{"formula": "V3Cr7Ga2Fe18", "sg": "F-43m", "xc": "ML-r2SCAN", "estimated electronic band gap [eV]": 0.00}